| formula | symmetry | system | theory | remark | result |
|---|---|---|---|---|---|
| Ho2Au | Pnma | (010) surface | ML-r²SCAN | - | surface energy γ 1.24 J m⁻² |
| Sn(100)/Al-terminated Ti3AlC2(0001) | - | - | ML-r²SCAN+rVV10 | this method failed a lab check | W_sep 1.55 J m⁻² |